Surrogate-model predictions

Crystal  Theory  Remark  Work of separation [J/m²]
TiAl (001)/RbHoS$_{2}$ (0001) stack  surrogate r2SCAN+rVV10  this method failed a lab check: work of separation  0.36
Rh (110)/TiSi (110) stack  surrogate r2SCAN+rVV10  -  5.08
Bi$_{2}$Ru$_{2}$O$_{7}$ (100)/MgSiN$_{2}$ (010) stack  surrogate r2SCAN+rVV10  this method failed a lab check: work of separation  2.26
SmRh (100)/BaMoO$_{3}$ (100) stack  surrogate r2SCAN+rVV10  -  3.08
VN (100)/PtSb (10$\bar{1}$1) stack  surrogate r2SCAN+rVV10  -  1.43
Fm-3m Pd(100) on P4/mmm K2PtCl4(001)  surrogate r2SCAN+rVV10  this method failed a lab check: work of separation  0.28
ZrC (100)/TiAl (101) stack  surrogate r2SCAN+rVV10  -  2.57
K (111)/RbPrSe$_{2}$ (0001) stack  surrogate r2SCAN+rVV10  this method failed a lab check: work of separation  0.41
Ca (111)/antifluorite-structured Li$_{2}$O (111) stack  surrogate r2SCAN+rVV10  this method failed a lab check: a work of adhesion's change between two substrates  0.36
Cu (100)/V$_{3}$Ge (100) stack  surrogate r2SCAN+rVV10  -  3.3
YTaO$_{4}$ (010)/tetragonal PbTiO$_{3}$ (100) stack  surrogate r2SCAN+rVV10  -  1.14
YSi (010)/Ti$_{2}$N (210) stack  surrogate r2SCAN+rVV10  -  2.4
Al (100)/SrSe (100) stack  surrogate r2SCAN+rVV10  this method failed a lab check: work of separation  0.54
Au (100)/Co$_{2}$MnSn (110) stack  surrogate r2SCAN+rVV10  -  2.81
Ar (110)/LiAlGe (110) stack  surrogate r2SCAN+rVV10  -  0.13
RuAl(110) on MoN(0001) (δ-MoN structure)  surrogate r2SCAN+rVV10  this method has passed no lab check, and failed one on pairs that react  3.49
TaC (100)/In (001) stack  surrogate r2SCAN+rVV10  -  1.12
I4/mcm Fe2B(101) on Fm-3m Co(100)  surrogate r2SCAN+rVV10  -  4.77
Mg (10$\bar{1}$1)/NiS (10$\bar{1}$1) stack  surrogate r2SCAN+rVV10  -  1.95
NbGe$_{2}$ (10$\bar{1}$1)/Ti$_{2}$O$_{3}$ (01$\bar{1}$2) stack  surrogate r2SCAN+rVV10  -  1.73
LiRhO$_{2}$ (10$\bar{1}$4)/ZnF$_{2}$ (101) stack  surrogate r2SCAN+rVV10  -  1.25
CaI$_{2}$ (0001)/RbSmSe$_{2}$ (0001) stack  surrogate r2SCAN+rVV10  -  0.18
tetragonal YSi$_{2}$ (001)/Pt (110) stack  surrogate r2SCAN+rVV10  -  5.03
AgBr (100)/SrAs (10$\bar{1}$0) stack  surrogate r2SCAN+rVV10  -  1.31
RbGeI$_{3}$ (100)/monoclinic Ga$_{2}$O$_{3}$ (100) stack  surrogate r2SCAN+rVV10  -  0.26
Nb$_{5}$Se$_{4}$ (110)/Ta$_{5}$Si$_{3}$ (211) stack  surrogate r2SCAN+rVV10  -  2.06
PdGe (101)/hexagonal CdSe (10$\bar{1}$0) stack  surrogate r2SCAN+rVV10  this method failed a lab check: work of separation  1.14
TaP (001)/IrO$_{2}$ (110) stack  surrogate r2SCAN+rVV10  -  5.8
MoP (10$\bar{1}$1)/NbRu (110) stack  surrogate r2SCAN+rVV10  -  4.41
NbAs$_{2}$ (20$\bar{1}$)/Bi$_{2}$TeO$_{5}$ (100) stack  surrogate r2SCAN+rVV10  this method failed a lab check: work of separation  0.53
TiSi (001)/Cd (10$\bar{1}$1) stack  surrogate r2SCAN+rVV10  -  1.83
InAs (100)/BaBiO$_{3}$ (111) stack  surrogate r2SCAN+rVV10  -  1.34